Estimates, from a fitted model

Columns: ML-estimated enthalpy of formation ΔH_f [eV/atom]; ML-estimated total thermal conductivity [W/(cm K)]; ML-estimated volume per atom [Å³ per atom]; ML-estimated rigidity modulus [gigapascals]; ML-estimated Debye temperature [K]
Li2Be0.92Co0.08F4 is -3.3 0.0279 10.63 25 485
Nb4.68Pd8.32 is -0.35 0.426 15.44 80 345
LaCu is -0.15 0.201 24.4 14 170
AgBiSeBr2 is -0.52 0.00354 27.8 12 148
CrO2(NO3)2 is -0.58 0.0212 13.75 8 242
La5Yb3 is -0.06 0.089 40.1 13 130
KClO2F2 is -1.1 0.0086 16.98 6.5 206
P4/nmm Eu2Bi is -1.0 0.0130 36.6 20 158